# Neural-network predictions for real and hypothetical materials

ML-r²SCAN run on Zn2InNbO6 (space group R3, #146) finished: polaron binding energy for electrons = 166 meV
ML-r²SCAN run on H2Cd(SO4)2 (space group C2/c, #15) finished: polaron binding energy for electrons = 175 meV
ML-r²SCAN run on tantalum pentoxide (space group C2/c, #15) finished: polaron binding energy for electrons = 228 meV
ML-r²SCAN run on Li2ThP2 (space group P-3m1, #164) finished: polaron binding energy for electrons = 37 meV
ML-r2SCAN+rVV10 and r2SCAN run on Si2GeAs2O9 (space group P-1, #2) finished: polaron binding energy for electrons = 226 meV
ML-r2SCAN+rVV10 and r2SCAN run on CaMgCdO3 (space group Cc, #9) finished: polaron binding energy for electrons = 95 meV
ML-r²SCAN run on NaZnAlF6 (space group P321, #150) finished: polaron binding energy for electrons = 226 meV
ML-r²SCAN run on Cs4PtTe (space group P4/mmm) finished: polaron binding energy for electrons = 32 meV
ML-r2SCAN+rVV10 and r2SCAN run on TlMn2ICl2 (space group P21/m) finished: polaron binding energy for electrons = 72 meV
ML-r²SCAN run on LiAsN2 (space group I-42d, #122) finished: polaron binding energy for electrons = 85 meV
ML-r²SCAN run on CaZnAs2O7 (space group P2_1/c, #14) finished: polaron binding energy for electrons = 128 meV
ML-r²SCAN run on Hg2CdO2(SO4) (space group P-1, #2) finished: polaron binding energy for electrons = 90 meV
ML-r2SCAN+rVV10 and r2SCAN run on CaB2Se4 (space group Cccm, #66) finished: polaron binding energy for electrons = 26 meV
ML-r²SCAN run on YV3O9 (space group P21/m) finished: polaron binding energy for electrons = 297 meV
ML-r²SCAN run on AlY7O12 (space group I2_12_12_1, #24) finished: polaron binding energy for electrons = 149 meV
ML-r²SCAN run on LaAsS3 (space group Pna2_1, #33) finished: polaron binding energy for electrons = 67 meV
ML-r²SCAN run on La2As2P2S9 (space group Pna2_1, #33) finished: polaron binding energy for electrons = 78 meV
ML-r²SCAN run on Gd3ReO7 (space group Cmcm, #63) finished: polaron binding energy for electrons = 215 meV
ML-r²SCAN run on YMnAsO6 (space group P312, #149) finished: polaron binding energy for electrons = 278 meV
ML-r2SCAN+rVV10 and r2SCAN run on Rb3Y2ScTe6 (space group C2/m, #12) finished: polaron binding energy for electrons = 38 meV
ML-r²SCAN run on Li2MgBeAs2 (space group P2_1/c, #14) finished: polaron binding energy for electrons = 31 meV
ML-r²SCAN run on CaBiO(TaO4) (space group P-1, #2) finished: polaron binding energy for electrons = 202 meV
ML-r²SCAN run on SrCa7Mg21Te28Se2 (space group Amm2, #38) finished: polaron binding energy for electrons = 41 meV
ML-r²SCAN run on Mg4N2Se (space group Cmcm, #63) finished: polaron binding energy for electrons = 45 meV
ML-r²SCAN run on CsK2YNb2O8 (space group P-3m1) finished: polaron binding energy for electrons = 194 meV
ML-r²SCAN run on Cd4Be3Ge3O12Se (space group P-43n, #218) finished: polaron binding energy for electrons = 89 meV
ML-r²SCAN run on Rb4Ba2U3Pd9S18 (space group P1) finished: polaron binding energy for electrons = 50 meV
ML-r2SCAN+rVV10 and r2SCAN run on Sn2TeSe6 (space group C2/m) finished: polaron binding energy for electrons = 15 meV
ML-r²SCAN run on ZnAl2(PO4)2F2 (space group P212121) finished: polaron binding energy for electrons = 191 meV
ML-r²SCAN run on spinel ZnSc2Se4 finished: polaron binding energy for electrons = 22 meV
ML-r²SCAN run on ordered Sr0.5Ca0.5Ti2O5 (space group Cc, #9) finished: polaron binding energy for electrons = 311 meV
ML-r2SCAN+rVV10 and r2SCAN run on AgZn2AlTe4 (space group I-4, #82) finished: polaron binding energy for electrons = 4 meV